These notes report only estimates from a machine-learned model of what the named methods would give, not calculations or measurements. Some random noise has been added.

ML-predicted HSE06 predicts the pair binding energy (energy of the isolated neutral defects minus that of the neutral pair) for Co substituting for Cu and the V_Cu defect on neighbouring sites in Cu2O to be 1.7 eV.
Q: What is the ML-predicted HSE06 neutral-pair binding energy (positive when the pair is more stable than its separate neutral parts) for an added Li atom on top of the layer paired with the H-on-Mo substitution at nearest-neighbour distance in monolayer MoTe2? A: about 2.4 eV.
Within ML-predicted HSE06, the neutral-state binding energy for a defect pair in SiGe, ordered as zinc blende (the real alloy is random) with Cr substituting for Si next to one Pt atom in an interstitial position comes to 1.73 eV.
ML-predicted r2SCAN | Mg on the Si sublattice at the TiIr3/Si(001) interface (remark: an idealized interface) | segregation energy per atom (most stable interface position minus a position inside the semiconductor) | about -2.8 eV
Going by ML-predicted HSE06, the neutral complex binding energy for a defect pair in α-Al2O3 with the Si-on-O substitution next to an extra Ni atom between lattice sites should be 5.0 eV.
If ML-predicted r2SCAN+rVV10 is used for Pt(111) on fluorite-type CaF2(111) with 10.1 Al atoms per square nanometre between them (remark: this method failed a lab check: a work of adhesion's change between two substrates), the resulting work of separation (relaxed separated slabs minus the joined interface, per unit area, with the impurity on its preferred side) is about 0.2 J/m².
For a system consisting of Ga substituting for Si at the buried interface of Mo3Si (A15)-covered Si(110) (remark: an idealized interface), the ML-predicted r2SCAN interfacial dopant segregation energy is -0.6 eV.
For the relaxed film-substrate work of separation of the Al(111)/MoSi2(101) (molybdenum disilicide structure) interface after the addition of H at 1/3 monolayer coverage (remark: not checked against measurements), ML-predicted r2SCAN yields 1.5 J/m².
For an interstitial Ru atom held at a vacant site bordered by four Mg in substitutional positions in silicon (remark: all defects neutral), we find the ML-predicted HSE06 interstitial trapping energy to be 3.0 eV.
Turning to Te at a site normally held by Ge sitting between the Yb3Ge5 film and the Ge(111) surface (remark: an idealized interface), the ML-predicted r2SCAN bulk-to-interface segregation energy amounts to about -1.9 eV.
Modelling the defect formed when the V_N defect captures one Hf atom in an interstitial position in cubic BN with ML-predicted HSE06, one finds that the defect binding energy (pair and separate parts all uncharged, positive means bound) is 6.7 eV.
For the pair binding energy (neutral charge states, negative if unbound) of an extra Hf atom between lattice sites adjacent to the H-on-C substitution in 3C-SiC, ML-predicted HSE06 yields 4.2 eV.
Turning to the Mn_i defect trapped by a vacancy whose nearest neighbours include two Ga in germanium, the ML-predicted HSE06 attachment energy (one extra neutral interstitial joining a neutral cluster, positive if bound) amounts to about 2.53 eV.
